Rough figures, taken from calculations and perturbed at random

[approximate r2SCAN] GaAs, vacancy-mediated Fe_Ga (V_Ga partner) with charge -3, zinc-blende, unpaired electrons: 5: migration energy (in all three dimensions) = 1.97 eV
[approximate HSE06] α-Al2O3, Mg_Al-N_O pair: ε(+2/+1) above the valence band maximum = 1.65 eV
[approximate HSE06] 4H-SiC, interstitial C beside Cl replacing a C atom (remark: Cl_C–C_i(+1) has rearranged away from the named sites; Cl_C–C_i(0) has rearranged away from the named sites): transition level above valence band (+1/0) = 2.48 eV
[approximate HSE06] Hf0.5Zr0.5O2 in hafnia's polar orthorhombic form, with Hf and Zr in alternate (001) planes, nearest-neighbor pair of N substituting for O and C in place of one O atom (remark: the host may rearrange around C_O–N_O(+7); C_O–N_O(+7) may not be converged; C_O–N_O(+5) may not be converged; a level of C_O–N_O may be missing): +7/+5 thermodynamic level below the CBM = 4.67 eV
[approximate HSE06] wurtzite BeO, F-on-O substitution and the B-on-Be substitution on neighbouring sites (remark: B_Be–F_O(-3) can rearrange into a lower defect; B_Be–F_O(-4) can rearrange into a lower defect; B_Be–F_O(-4) may not be converged; B_Be–F_O can rearrange into a lower defect): E(-3/-4) − E_VBM = 8.69 eV
[approximate HSE06] wurtzite GaN, complex of Al in place of one Ga atom and As substituting for N: transition level above valence band (+2/+1) = 0.6 eV
[approximate HSE06] SrTiO3 (I4/mcm), Ge(i) with charge +4, tetragonal: migration energy (in all three dimensions) = 0.65 eV
[approximate HSE06] polar orthorhombic HfO2 (Pca21), substitutional Sr on the Hf site and Sr on the Hf sublattice on neighbouring sites: binding energy (positive if they attract) (between neutral defects) = 0.18 eV
[approximate HSE06] silicon, Bi on Si's site next to interstitial F: binding energy of the +2 complex = -0.43 eV
[approximate HSE06] β-Ga2O3, nearest-neighbor pair of the oxygen vacancy and substitutional carbon on the oxygen sublattice: ε(+2/0) above the valence band maximum = 3.15 eV
[approximate HSE06] InGaZnO4 (P2/m), Ga monovacancy with H at an interstitial site as its nearest neighbour, an ordered alloy (remark: v_Ga can rearrange into a lower defect): binding energy of the pair in charge state -2 = 2.41 eV
[approximate HSE06] wurtzite AlN (P63mc), Zr on Al's site next to a vacancy of N: energy released by the reaction Zr_Al(+1) + v_N(+2) → Zr_Al–v_N(+3) = -0.91 eV